Estimates for ideal, clean interfaces

estimated r2SCAN+rVV10 predicts that B1 NaI(110) on cubic Bi2Sn2O7(110) has a work per unit area to separate the interface into two free surfaces of 0.34 J/m².

estimated r2SCAN+rVV10 gives the interface between Sn(100) and CoSi(001) (FeSi type) (remark: this method has passed no lab check, and failed one on pairs that react) a reversible work per unit area to separate the interface into two free surfaces of 1.82 J/m².

estimated r2SCAN+rVV10 gives I4/mcm Mo5Si3(110) on P63/mmc Zn(0001) a work per unit area to separate the interface into two free surfaces of 2.78 J/m².

estimated r2SCAN+rVV10 predicts that bcc Nb(110) on trigonal Sb2Te(0001) has a work per unit area to separate the interface into two free surfaces of 2.41 J/m².